Formula; Space group; Method; Remark; Result
hexagonal NbN(10-11) covered by Bi₂O₂Se(112); -; ML-r2SCAN+rVV10; this method failed a lab check; work per unit area to separate the interface into two free surfaces 2.95 J m-2
Bi₂Cu₂O₅; Ibam; ML-r2SCAN+rVV10; -; estimated band gap Eg 0.87 eV